Estimated by a model fitted to DFT

Q: What does ML-estimated HSE06 give for a Ni interstitial adjacent to Ga substituting for In (Niᵢ–Ga_In) in bixbyite In₂O₃ in Ia3̄ (remark: shallow levels aren't counted)?
A: The (0/1+) level's depth below the conduction band minimum is 0.14 eV.

Q: What does ML-estimated HSE06 give for a Cl interstitial adjacent to Zr substituting for Hf (Clᵢ–Zr_Hf) in HfSiO₄ in I4₁/amd (remark: shallow levels aren't counted)?
A: The (1-/0) level's depth below the conduction band minimum is 3.39 eV.

Task: estimate the ML-estimated HSE06 result for a C interstitial adjacent to Nb substituting for Hf (Cᵢ–Nb_Hf) in baddeleyite-type HfO₂ (remark: shallow levels aren't counted).
Answer: (1+/3+) level's depth below the conduction band minimum 3.02 eV